A fitted model's guesses for materials that may not exist (not calculations):

We ran ML-DFT (r2SCAN) on BaTi4N4 (space group Pmma) and found that its average linear thermal expansivity at T = 300 K is 8 ppm/°C. When a-Si0.6In0.34Sc0.06Ox is calculated with an ML model of a learned potential, the density is 3.2 g/cm3. When CoSi on α-Ga2O3(0001) is calculated with ML-DFT (r2SCAN), the interfacial energy is 0.7 J/m2. We ran ML-r2SCANh on Hg2SiSe4 (space group I-4) and found that its high-frequency relative permittivity is 7.8.